Estimates, from a fitted model

For each compound: ML-estimated enthalpy of formation [eV/at.]; ML-estimated elastic modulus [GPa]; ML-estimated Debye characteristic temperature [K]
SrAl12O19, -3.48 302 860
Ni2Al, -0.49 186 440
PSn2, -0.13 79 250
CeRb5Br8, -2.09 17.9 140
rhombohedral Al2TeF4 (space group R-3m), -3.11 69 340
RhTlF6, -1.81 51 240
ScKH4, -0.46 50.1 440
AgDyF4, -3.26 72 280
Nd5Sb11O24, -2.23 73 290
Ag4AlAsO6, -1.25 67 270
MgAs, -0.59 76 320
orthorhombic Bi2K3Br9 (space group Pnma), -1.28 17.4 130
Li3InN2, -0.49 173 580
CeSi12, -0.14 142 500
Zr5C2, -0.70 175 390
scandium tribromide, -1.99 25.9 170
InCo3, 0.02 129 290
MnHTe2, -0.27 32.5 170
Co3Tm4S9, -1.57 93 280
orthorhombic MnCu2GeO4 (space group Pmn2_1), -1.44 85 350
GaCrAl2, -0.16 163 470
NaOs2O6, -1.22 187 350
InKPBr9, -0.90 13.8 120
GdFeS3, -1.45 93 300